Predictions of a model fitted to DFT for known or invented materials (not calculations):

compound; symmetry; case; functional; remark; result
HfTa2N3(013) surface; Immm; -; ML-DFT-r2SCAN; -; specific surface energy 1.7 J/m2
Zr2TaZnInPt11; P-3m1; (10-11) surface; ML-DFT-r2SCAN; -; work function 4.7 eV
Si0.15625Ge0.75Sn0.09375–GaAs0.125P0.875 heterointerface, strained to Ge (001); -; -; ML-HSE06 + SOC; this method failed a lab check; conduction band discontinuity ΔE_c (positive if higher in GaAs0.125P0.875) -0.1 eV
Li2TlLaO4; I-42m; -; ML-DFT-r2SCAN; -; conduction-band effective mass 0.5 m_e
β-Al1.25In0.5Ga0.25O3/β-AlIn0.25Ga0.75O3 on β-Ga2O3(001); -; -; an ML model of a dielectric-dependent hybrid + SOC; this method failed a lab check; valence band discontinuity ΔE_v (positive if higher in β-Al1.25In0.5Ga0.25O3) 0.0 eV
Sn2Os(CN)6; P-31m; -; ML-DFT-r2SCAN; -; E_form 0.2 eV atom⁻¹
Sc3Pd2Bi; P-3m1; -; ML-DFT-r2SCAN; -; E_form -0.8 eV atom⁻¹
Ti2In4Cu3Rh3; P4/mmm; -; ML-DFT-r2SCAN; -; bulk modulus K 146 GPa
glassy iron-cobalt-hafnium (66 at.% Fe, 28 at.% Co and 6 at.% Hf); -; -; ML-DFT-r2SCAN; "a learned potential made the glass; the modulus is about 15% above a fully relaxed glass's"; Young's modulus 152 GPa
PbGe12Si11O48; P1; -; ML-DFT-HSE06; -; predicted band-gap energy 4.5 eV
Ag2Zn17; R-3m; -; ML-DFT-r2SCAN; -; electron-phonon resistivity at 300 K 11 uOhm cm
glassy silver-niobium-germanium (86 at.% Ag, 9 at.% Nb and 5 at.% Ge); -; -; ML-r2SCAN with HSE06's shift; "a learned potential made the glass; this method failed a lab check"; predicted optical band gap E_g from the Tauc plot 2.2 eV
Mn2FeGeC(110) surface; C2/m; -; ML-DFT-r2SCAN; -; specific surface energy 1.6 J/m2
NiTiO3; C2/m; -; ML-DFT-HSE06; -; ε_inf 4.8
MgFePd6(113) surface; P4/mmm; -; ML-RPBE; -; adsorption energy of atomic sulfur at the GGA-RPBE level -1.5 eV
Ti2Te3; C2/m; single Ti ↔ Te site swap, charge: 0; ML-r2SCAN+rVV10; -; total energy change on exchanging the positions of two nearby atoms 5.0 eV
ZnO–In0.1875Al0.6875Ga0.125N heterointerface, strained to ZnO (0001); -; -; ML-HSE06 + SOC; this method failed a lab check; conduction band discontinuity ΔE_c (positive if higher in In0.1875Al0.6875Ga0.125N) 0.6 eV
Cd3HS2Br; P2221; -; ML-HSE06+D3; -; predicted band-gap energy 2.5 eV
Sr2Al2SiO7; Cmm2; Na_i center, in the growth that favours it most; ML-r2SCAN with HSE06 band edges; further charges may be stable; formation energy with the Fermi level at midgap -0.2 eV
AgBiPdF6; P-31c; -; ML-r2SCAN+U; -; effective mass (holes) 6 m_e
ordered Zr2Sn0.5Si0.5; P4/mcc; -; ML-DFT-r2SCAN; -; predicted band-gap energy 0.0 eV
Ga/Sn-doped ZnO glass (9 cation % Ga and 4 cation % Sn); -; -; ML-r2SCAN+rVV10; a learned potential made the glass; Young's modulus 93 GPa
Ca3NbO5(1-20) surface; P1; from the bulk band edges; ML-r2SCAN+rVV10; -; ionization potential (IP) 2.8 eV
Ba6Al2H4NO6F; P2; -; ML-r2SCAN+rVV10; -; predicted band-gap energy 3.8 eV